Learned estimates of DFT results for known or invented materials

With ML-r2SCAN+rVV10, we obtain for the (110) surface of Ru2ZnMg (Fm-3m) a surface energy per unit area of 1.93 J m-2.

With ML-r2SCAN+rVV10, we obtain for the Y2Mg2Te (10-12) surface (P-6m2, no. 187) a surface energy per unit area of 0.90 J m-2.

With ML-r2SCAN+rVV10, we obtain for the (01-15) surface of BaSrNCl (R-3m) a surface energy per unit area of 0.50 J m-2.

With ML-r²SCAN, we obtain for the LaYPdGa (1-11) surface (P-1, no. 2) a surface energy per unit area of 1.00 J m-2.

Calculations on the BaRuTeO6 (001) surface (C2/m, no. 12) with ML-r²SCAN yield a surface energy per unit area of 0.78 J m-2.

With ML-r²SCAN, we obtain for the Fe2CoCu (110) surface (P4/mmm, no. 123) a surface energy per unit area of 2.29 J m-2.

With ML-r2SCAN+rVV10, we obtain for the (001) surface of Ba9Sr6Sc4Al20Zn6 (Cmmm) a surface energy per unit area of 0.54 J m-2.

With ML-r²SCAN, we obtain for the Sr4Al11Ir2Pd6 (30-31) surface (P6/mmm, no. 191) a surface energy per unit area of 1.19 J m-2.

Calculations on the Al2AuS2 (111) surface (Pa-3, no. 205) with ML-r²SCAN yield a surface energy per unit area of 0.37 J m-2.

With ML-r²SCAN, we obtain for a (100)-oriented surface of Ga31O45(FeO3) (P1, no. 1) a surface energy per unit area of 1.40 J m-2.

Calculations on the AgAl (100) surface (C2/m, no. 12) with ML-r²SCAN yield a surface energy per unit area of 0.91 J m-2.

With ML-r2SCAN+rVV10, we obtain for the (110) surface of HgCo3Te4 (I-42m) a surface energy per unit area of 0.51 J m-2.

Calculations on the NdPt2B (001) surface (P-4m2, no. 115) with ML-GGA-PBEsol yield a surface energy per unit area of 1.43 J m-2.

With ML-r²SCAN, we obtain for the (001) surface of NaRa3Ti5Ta3O21 (Cmc21) a surface energy per unit area of 1.02 J m-2.

Calculations on the CuZnAlTe3 (11-2) surface (Cm, no. 8) with ML-r²SCAN yield a surface energy per unit area of 0.38 J m-2.

Calculations on the K4PaPu3S8 (0001) surface (R-3m, no. 166) with ML-r2SCAN+rVV10 yield a surface energy per unit area of 0.57 J m-2.